Machine-learning estimates, not calculations

We ran estimated r²SCAN+rVV10 on Cmcm ScSi(111) on Im-3m Na(100) and found that its interfacial work of separation is 0.85 J m⁻².

We ran estimated r²SCAN+rVV10 on the hexagonal Ti2GaC(0001)/hexagonal TaS2(0001) interface and found that its interfacial work of separation is 3.67 J m⁻².

When the tetragonal Mo3B2(201)/TaN(10-10) (P-6m2) interface is calculated with estimated r²SCAN+rVV10, the interfacial work of separation is 2.75 J m⁻².

We ran estimated r²SCAN+rVV10 on the monoclinic Pt3Si(10-1)/rhombohedral RbLaO2(10-14) interface (remark: this method failed a lab check: work of separation) and found that its interfacial work of separation is 1.64 J m⁻².

When the monoclinic Hf2Te(001)/cubic SrO(100) interface is calculated with estimated r²SCAN+rVV10 (remark: this method failed a lab check: work of separation), the interfacial work of separation is 1.01 J m⁻².

When the fcc Pt(110)/orthorhombic LaGaO3(001) interface is calculated with estimated r²SCAN+rVV10 (remark: this method failed a lab check: work of separation), the interfacial work of separation is 1.91 J m⁻².

When Fm-3m Rh2P(110) on Cmcm YGe3(021) is calculated with estimated r²SCAN+rVV10, the interfacial work of separation is 2.75 J m⁻².

When the Zr(0001)–Si-terminated Ti3SiC2(0001) (312 MAX type) interface is calculated with estimated r²SCAN+rVV10 (remark: this method has passed no lab check, and failed one on pairs that react), the interfacial work of separation is 4.36 J m⁻².

We ran estimated r²SCAN+rVV10 on I4/mcm W5Si3(110) on R-3 Mo3Te4(01-12) and found that its interfacial work of separation is 1.76 J m⁻².

When the hexagonal LiPd(10-11)/orthorhombic BaAg2(011) interface is calculated with estimated r²SCAN+rVV10, the interfacial work of separation is 1.49 J m⁻².

We ran estimated r²SCAN+rVV10 on the cubic MgAu(100)/hexagonal Mg(10-11) interface and found that its interfacial work of separation is 2.18 J m⁻².

We ran estimated r²SCAN+rVV10 on the tetragonal Ta3B2(111)/orthorhombic Nb2B3(010) interface and found that its interfacial work of separation is 4.65 J m⁻².